- Ba3Pt (R-3), (0001) surface: ML-RPBE *OH adsorption energy ΔE from RPBE -1.82 eV